| crystal | symmetry | theory | result |
|---|---|---|---|
| tetragonal Zn$_{10}$In$_2$Ag$_5$Ge$_3$Pd$_{20}$ | P$\bar{4}$2m | ML-r²SCAN | ω$_p$ 5.26 eV |
| (01$\bar{1}$2)-oriented rhombohedral Cd$_{10}$In$_{10}$P$_2$O$_3$ surface | R$\bar{3}$m | ML-r2SCAN+rVV10 | surface formation energy 0.63 J m-2 |